| Crystal | Space group | Functional | Remark | Minimum lattice thermal conductivity [W/mK] |
|---|---|---|---|---|
| HfNb₃Pt₂ | No. 123 | ML-r2SCAN | probably metallic, and in good metals electrons carry most of the heat | 0.774 |
| La14Hf4MoPd5Rh8 | P4/mmm | ML-r2SCAN | probably metallic, and in good metals electrons carry most of the heat | 0.455 |